# Estimates from a network trained on simulations for possibly hypothetical materials (not first-principles results)

tetragonal F$_6$NbSc (No. 139) by ML-r2SCAN+U shifted to the HSE06 gap => ordinary index n$_o$ at 589 nm (E ⊥ c) 1.53